monoclinic MnPtTe₄ (space group C2/m, #12) by ML-r2SCAN+rVV10 → rms Fermi velocity 5.69 ×10⁵ m/s
tetragonal RhPd₄Zn₅ (space group P4/mmm, #123) by ML-r2SCAN → rms Fermi velocity 8.1 ×10⁵ m/s